Surrogate-model predictions

monoclinic HfO2 (space group P21/c), Ta on Hf's site next to interstitial Li / ML-estimated HSE / E_bind (positive = bound) for (Ta(Hf)–Li(i))[−] from Ta(Hf)[−] + Li(i)[0] 0.42 eV
m-zirconium oxide, gallium-on-zirconium substitution next to an interstitial chlorine atom / surrogate HSE / E_bind (positive = bound) for Fermi energy at the conduction band edge 0.54 eV
ceria (cerium(IV) oxide) (space group Fm-3m, No. 225), arsenic-on-cerium substitution next to a cerium vacancy / ML-estimated HSE / E_bind (positive = bound) for (As(Ce)–V(Ce))[−] from As(Ce)[+] + V(Ce)[2−] 0.99 eV
4H-SiC (space group P63mc), Nb on C's site next to a vacancy of Si / surrogate HSE / E_bind (positive = bound) for (Nb(C)–V(Si))[−] from Nb(C)[+] + V(Si)[2−] 5.42 eV
h-BN (space group P63/mmc), As on N's site next to Ta on B's site / ML-HSE / E_bind (positive = bound) for neutral defects 1.37 eV
diamond cubic silicon (space group Fd-3m, No. 227), substitutional arsenic next to an interstitial vanadium atom / ML-estimated HSE / E_bind (positive = bound) for neutral defects 0.49 eV
HZO (HfZrO4) (space group Pc, No. 7), scandium-on-zirconium substitution next to an yttrium-on-hafnium substitution, an ordered alloy / surrogate HSE (remark: shallow levels aren't counted) / trap level Et − Ev (0/2−) 1.15 eV
alpha-stannous oxide (space group P4/nmm, No. 129), magnesium-on-tin substitution next to a sodium-on-tin substitution / ML-HSE / E_bind (positive = bound) for (Mg(Sn)–Na(Sn))[−] from Mg(Sn)[0] + Na(Sn)[−] 0.15 eV
sinoite (disilicon dinitride oxide), chlorine-on-oxygen substitution next to an oxygen vacancy / ML-HSE (remark: shallow levels aren't counted) / trap depth Ec − Et (−/2−) 0.51 eV
wurtzite aluminum nitride (space group P6_3mc, No. 186), barium-on-aluminum substitution next to a phosphorus-on-nitrogen substitution / estimated HSE / E_bind (positive = bound) for (Ba(Al)–P(N))[−] from Ba(Al)[−] + P(N)[0] -0.1 eV
zinc-blende ZnS, strontium-on-zinc substitution next to a zinc vacancy / ML-HSE (remark: shallow levels aren't counted) / trap level Et − Ev (0/2−) 1.08 eV
diamond-cubic germanium (space group Fd-3m, No. 227), diffusion of germanium-site selenium via germanium vacancies, charge state +2 / ML-estimated r²SCAN / migration barrier 1.37 eV